Calculated results with some random noise added

hexagonal GaN, nitrogen-site arsenic neighboring nitrogen-site arsenic by approximate hybrid DFT (HSE06) => (+1/0) thermodynamic transition level above the valence band edge 1.14 eV